Crystal	Method	Interface energy per unit area [J/m²]
MoNi3 on diamond(001)	ML-DFT (r2SCAN)	3.69
Ca5Si3 contact to aluminum nitride (000-1)	ML-DFT (r2SCAN)	1.55
cobalt monoantimonide contact to silicon(110), with Sn segregation	ML-DFT (r2SCAN)	0.70
tungsten digermanide contact to indium arsenide (110)	ML-DFT (r2SCAN)	1.27
Hf3Rh5 contact to cadmium telluride (110)	ML-DFT (r2SCAN)	0.90
vanadium aluminum carbide contact to Cd2SeTe(110)	ML-DFT (r2SCAN)	0.65
Rh2Si contact to aluminum antimonide (110)	ML-DFT (r2SCAN)	0.42
rhenium contact to F-terminated diamond(110)	ML-DFT (r2SCAN)	-1.58
barium contact to Ga2AsP(110)	ML-DFT (r2SCAN)	-1.76
TiFe on 3C-SiC(001)	ML-DFT (r2SCAN)	1.76
VPt2 on InAlP2(001)	ML-DFT (r2SCAN)	0.54
titanium silicon carbide contact to 3C-SiC(001)	ML-DFT (r2SCAN)	0.94
terbium contact to zinc oxide (0001)	ML-DFT (r2SCAN)	-7.10
Ti5Sn3 contact to SiGe(001)	ML-DFT (r2SCAN)	0.11
strontium monosilicide contact to indium arsenide (001)	ML-DFT (r2SCAN)	-0.70
LaOs2 on Cd2SeTe(001)	ML-DFT (r2SCAN)	-1.21
ScAu contact to c-BN(110)	ML-DFT (r2SCAN)	2.34
PdCu contact to gallium phosphide (001)	ML-DFT (r2SCAN)	0.20
vanadium disilicide contact to Cd2SeTe(110)	ML-DFT (r2SCAN)	1.64
TiPt3 on 4H-SiC(000-1)	ML-DFT (r2SCAN)	0.95
Pd3Pb contact to aluminum nitride (10-10)	ML-DFT (r2SCAN)	2.17
dinickel boride contact to indium arsenide (001)	ML-DFT (r2SCAN)	1.30
Ir2Si on CdS(0001)	ML-DFT (r2SCAN)	1.19
Nb3Pb contact to 4H-SiC(000-1)	ML-DFT (r2SCAN)	1.36
TaNi3 contact to cadmium sulfide (10-10)	ML-DFT (r2SCAN)	1.03
ZrNi contact to diamond(001)	ML-DFT (r2SCAN)	3.05
Ti2Pd on SiGe(001)	ML-DFT (r2SCAN)	0.08
molybdenum contact to aluminum antimonide (001)	ML-DFT (r2SCAN)	1.21
Ru2Si contact to β-Ga2O3(100)	ML-DFT (r2SCAN)	1.75
Ru2Si on CdSe(10-10)	ML-DFT (r2SCAN)	1.30
ScNi2Ga contact to gallium nitride (000-1)	ML-DFT (r2SCAN)	0.35
CuGa2 on Ga2AsP(110)	ML-DFT (r2SCAN)	0.81